MnInGaF6 in P312 was studied in ML-HSE06 hybrid DFT, where its estimated energy band gap equals 4.48 eV.

Within an ML model of the study of adsorption in HSE06+D4 (starting from r2SCAN+rVV10's structures), a (101) slab of La3TaO7 in Pnma is found to have an E_ads(S) from HSE06+D4 of -0.09 eV.

the amorphous SiO2/HfO2 interface modified by an oxide layer of 75 at.% Ac and 25 at.% Ho on a cation basis was studied in ML-r2SCAN meta-GGA (remark: a learned potential made the glass; this method failed a lab check; the HfO2 is largely crystalline), where its V_th shift equals -0.538 V.

Be2CuTeF12 in P2_1/m was studied in ML-HSE06 hybrid DFT, where its estimated energy band gap equals 4.76 eV.

Within ML-r2SCAN meta-GGA, a (0001) slab of Zr2MgN3 in P-3m1 is found to have an E_surf of 1.91 J m⁻².

the SrGe0.5Sn0.5O3/Na0.5K0.5TaO3 heterojunction grown on LaGaO3(001) was studied in an ML model of a dielectric-dependent hybrid with spin–orbit coupling (remark: this method failed a lab check), where its valence band offset (first layer relative to the second layer) equals -0.05 eV.

A neutral iridium vacancy defect in MgV14Ir in Amm2 (Ir-rich) was studied in ML-r2SCAN meta-GGA, where its formation energy equals 4.42 eV.

Within ML-r2SCAN+rVV10, Cs2SeBr4Cl2 in I4/mmm is found to have an average electron effective mass of 0.46 mₑ.

amorphous Hf70Y30 oxynitride with 62% N was studied in ML-r2SCAN+rVV10 (remark: a learned potential made the glass), where its mass per unit volume equals 8.54 g/cc.

Within ML-r2SCAN meta-GGA, Lu8Hf3Se18 in C2/m is found to have an average electron effective mass of 0.59 mₑ.

AgGaTeS in Cc was studied in ML-r2SCAN and r2SCAN+rVV10, where its static ε_r equals 10.8.

the C2/c BiO2(100)/P-43m Cu3NbS4(110) interface was studied in ML-r2SCAN+rVV10 (remark: this method failed a lab check), where its interface separation energy equals 0.83 J m⁻².

Within ML-r2SCAN meta-GGA, K3TaAt2O9 in Pm is found to have an isotropic average of the lattice thermal conductivity tensor at 300 K without isotopic disorder (phonon Boltzmann equation, r2SCAN meta-GGA) of 1.17 W m-1 K-1.

Within ML-r2SCAN+rVV10 with HSE06 band edges, a P6_3/mmc Ti(0001) contact on Fm-3m RbI(110), coincidence cell 4 (remark: this method failed a lab check) is found to have an electron barrier height of 0.61 eV.

Oxygen vacancy diffusion in ZnOsO4 in Cmmm (ion charge: -2, path: the easiest) was studied in ML-r2SCAN on a learned potential's paths, where its barrier height for migration equals 0.92 eV.

Within ML-r2SCAN+rVV10, PrMgZnBi2Sb in P4/nmm (remark: 4f levels left out) is found to have an estimated energy band gap of 0.00 eV.

La2Rh3PdP4 in P-4m2 was studied in ML-r2SCAN meta-GGA, where its formation energy from the elements equals -1.19 eV atom⁻¹.

The In–Ni antisite pair in LaNi2In in P6_3/mmc (charge: 0) was studied in ML-r2SCAN meta-GGA, where its energy cost of swapping two nearby atoms equals 1.39 eV.

Cu2Ru2O5 in Pna21 was studied in ML-r2SCAN meta-GGA, where its estimated energy band gap equals 0.00 eV.

Within ML-HSE06 hybrid DFT, Ca2AlVO6 in P2_1/c is found to have a high-frequency dielectric constant of 4.99.

Within ML-r2SCAN meta-GGA, palmierite-type barium orthovanadate is found to have a high-frequency dielectric constant of 3.68.

Ba6TeSe4 in Cmcm was studied in ML-HSE06 hybrid DFT, where its estimated energy band gap equals 0.00 eV.

Within ML-r2SCAN+rVV10, the P4/mmm FePd(100)/I4/mmm Sm2O2Te(103) interface (remark: this method failed a lab check) is found to have an interface separation energy of 1.64 J m⁻².

AgScTe2 in R-3m was studied in ML-r2SCAN+rVV10, where its average electron effective mass equals 0.65 mₑ.